crystal	functional	remark	predicted Tauc gap energy E_T [eV]
amorphous TiTeSe (atomic ratio Ti:Te:Se = 5:48:47)	ML-r2SCAN with HSE06's shift	a learned potential made the glass; this method failed a lab check	0.74
amorphous ZrSbSe (atomic ratio Zr:Sb:Se = 32:12:56)	ML-r2SCAN with HSE06's shift	a learned potential made the glass; this method failed a lab check	1.77
amorphous La34.9Al2.8Zr2O60.4	ML-r2SCAN with HSE06's shift	a learned potential made the glass; this method failed a lab check	5.00
amorphous LaTe (atomic ratio La:Te = 55:45)	ML-r2SCAN with HSE06's shift	a learned potential made the glass; this method failed a lab check	2.27
amorphous As43Sn10Sb6Se41	ML-r2SCAN with HSE06's shift	a learned potential made the glass; this method failed a lab check	0.95
amorphous Al46Co32Si13Ba9 oxynitride with 32% N	ML-r2SCAN with HSE06's shift	a learned potential made the glass; this method failed a lab check	3.73
amorphous Si37.6Mg1.7Al1.7Ba1.3O11.5N46.2	ML-r2SCAN with HSE06's shift	a learned potential made the glass; this method failed a lab check	4.68
amorphous W72Ca18Ge10 oxide	ML-r2SCAN with HSE06's shift	a learned potential made the glass; this method failed a lab check	4.29
amorphous GeSiTe (atomic ratio Ge:Si:Te = 10:22:68)	ML-r2SCAN with HSE06's shift	a learned potential made the glass; this method failed a lab check	0.88
amorphous Si26.2Nb11.2O26.9N35.7	ML-r2SCAN with HSE06's shift	a learned potential made the glass; this method failed a lab check	3.28
amorphous AsSbTeSe (atomic ratio As:Sb:Te:Se = 35:34:22:9)	ML-r2SCAN with HSE06's shift	a learned potential made the glass; this method failed a lab check	0.51
amorphous Ni65Ge26Nb9 oxide	ML-r2SCAN with HSE06's shift	a learned potential made the glass; this method failed a lab check	4.16
amorphous In13Sn8Se43Te36	ML-r2SCAN with HSE06's shift	a learned potential made the glass; this method failed a lab check	0.76
amorphous Hf27.2Mg5.6Ta2.1O65.2	ML-r2SCAN with HSE06's shift	a learned potential made the glass; this method failed a lab check	5.29
amorphous Mg23La14.3Ti6.1O56.6	ML-r2SCAN with HSE06's shift	a learned potential made the glass; this method failed a lab check	4.65
amorphous Si16.7Ba11.3B10.9O61.1	ML-r2SCAN with HSE06's shift	a learned potential made the glass; this method failed a lab check	6.38